Machine-learning estimates, not calculations

* 4H-SiC (P63mc), sodium on the carbon site next to interstitial fluorine: ML-predicted HSE06 (remark: shallow levels aren't counted) -2/-3 level relative to the VBM 2.93 eV
* bulk 2H-MoS2, interstitial Fe atom directly beside substitutional N on the S site: ML-predicted HSE06 (remark: shallow levels aren't counted) (+1/0) level measured from the valence band maximum 1.03 eV